# Learned estimates of DFT results for possibly hypothetical materials

[ML-r²SCAN] monoclinic C6H5BrN2 [No. 14], (010)-oriented surface, from the bulk band edges: VBM depth below vacuum = 5.66 eV